Estimates, from a fitted model

Each compound, then its ML-estimated enthalpy of formation [eV atom⁻¹]
YSCl | -2.52
K₀.₅₅Na₀.₄₅Cl | -2.21
FeW₉ [Cmmm] | 0.05
B₁₄S₅O₃₆ | -2.16
LiGaF₄ | -3.07
Zr₂Pd₁₇ | -0.39
Sc₂FeTe₄ | -1.02
HfLiCsF6 | -3.70
Y₃Ge | -0.62
K₅Ni₃TeCl₁₅ | -1.48
MgCuRh2 | -0.25
SmHo2Sb3 | -1.25
AgTe₂ | -0.05
ZnCrO₄ | -1.72
Nb₅Mo₃O | -0.51
PrAl3H12 | -0.17